Surrogate-model predictions

Ti(10-11) covered by Ni<sub>3</sub>Si(100) was studied in ML-predicted r2SCAN+rVV10, where its work of separation (WoS) equals 5.4 J/m^2.

Within ML-predicted r2SCAN+rVV10, HfC(100) covered by MgAu(111) is found to have a work of separation (WoS) of 1.78 J/m^2.

Within ML-predicted r2SCAN+rVV10, Zr<sub>2</sub>N<sub>2</sub>S(0001) covered by ScRh<sub>3</sub>(111) (remark: this method failed a lab check: work of separation) is found to have a work of separation (WoS) of 2.57 J/m^2.

Mg<sub>2</sub>Si(110) covered by bcc W(100) was studied in ML-predicted r2SCAN+rVV10 (remark: this method failed a lab check: work of separation), where its work of separation (WoS) equals 2.94 J/m^2.

Within ML-predicted r2SCAN+rVV10, Ag(100) covered by W<sub>5</sub>Si<sub>3</sub>(110) is found to have a work of separation (WoS) of 2.66 J/m^2.

Within ML-predicted r2SCAN+rVV10, P42/mnm RuO2(101) on P4/mmm MnAl(001) is found to have a work of separation (WoS) of 3.93 J/m^2.

Within ML-predicted r2SCAN+rVV10, W<sub>2</sub>C(101) covered by Ta(110) is found to have a work of separation (WoS) of 5.13 J/m^2.

Within ML-predicted r2SCAN+rVV10, HfS<sub>2</sub>(0001) covered by Zr<sub>2</sub>Ni(110) (remark: this method failed a lab check: work of separation) is found to have a work of separation (WoS) of 2.08 J/m^2.

TlBiS<sub>2</sub>(10-14) covered by CsGeI<sub>3</sub>(11-20) was studied in ML-predicted r2SCAN+rVV10, where its work of separation (WoS) equals 0.23 J/m^2.

Sr<sub>3</sub>P<sub>2</sub>O<sub>8</sub>(0001) covered by NbRu(110) was studied in ML-predicted r2SCAN+rVV10 (remark: this method failed a lab check: work of separation), where its work of separation (WoS) equals 0.91 J/m^2.

Within ML-predicted r2SCAN+rVV10, ZnCN<sub>2</sub>(100) covered by CaAl<sub>4</sub>O<sub>7</sub>(100) is found to have a work of separation (WoS) of 1.02 J/m^2.

Within ML-predicted r2SCAN+rVV10, a NiAl(110) coating on Pd-terminated PdCoO<sub>2</sub>(0001) (delafossite type) (remark: this method has passed no lab check, and failed one on pairs that react) is found to have an interfacial cleavage energy of 4.85 J/m^2.

TiIr<sub>3</sub>(100) covered by Ni<sub>3</sub>Sn<sub>4</sub>(001) was studied in ML-predicted r2SCAN+rVV10, where its work of separation (WoS) equals 3.85 J/m^2.

Within ML-predicted r2SCAN+rVV10, F-43m HoAuSn(110) on P-31m CdAs2O6(10-10) is found to have a work of separation (WoS) of 3.01 J/m^2.

NbPd<sub>3</sub>(001) covered by Ti<sub>8</sub>C<sub>5</sub>(01-12) was studied in ML-predicted r2SCAN+rVV10, where its work of separation (WoS) equals 3.86 J/m^2.

Within ML-predicted r2SCAN+rVV10, Ce(001) on NbB(010) (CrB structure) (remark: this method has passed no lab check, and failed one on pairs that react) is found to have an interfacial cleavage energy of 3.52 J/m^2.

Si(111) covered by YNi<sub>2</sub>(111) was studied in ML-predicted r2SCAN+rVV10 (remark: this method failed a lab check: work of separation), where its work of separation (WoS) equals 3.31 J/m^2.

Within ML-predicted r2SCAN+rVV10, cubic GaN(110) covered by HfSe<sub>3</sub>(001) is found to have a work of separation (WoS) of 0.39 J/m^2.

Within ML-predicted r2SCAN+rVV10, Sc<sub>2</sub>O<sub>3</sub>(100) covered by InNbO<sub>4</sub>(010) is found to have a work of separation (WoS) of 1.36 J/m^2.

Im-3m Ta(110) on Fm-3m Au(110) was studied in ML-predicted r2SCAN+rVV10, where its work of separation (WoS) equals 4.26 J/m^2.

Within ML-predicted r2SCAN+rVV10, P4/nmm BiOCl(001) on P-6m2 GaSe(0001) is found to have a work of separation (WoS) of 0.19 J/m^2.

Within ML-predicted r2SCAN+rVV10, TiO<sub>2</sub>(101) [P4<sub>2</sub>/mnm] covered by NbIr<sub>3</sub>(111) (remark: this method failed a lab check: work of separation) is found to have a work of separation (WoS) of 2.32 J/m^2.

Within ML-predicted r2SCAN+rVV10, AgYTe<sub>2</sub>(101) covered by ScSi(010) (remark: this method failed a lab check: work of separation) is found to have a work of separation (WoS) of 0.93 J/m^2.

Within ML-predicted r2SCAN+rVV10, SrNbO<sub>3</sub>(010) covered by NiB(111) is found to have a work of separation (WoS) of 2 J/m^2.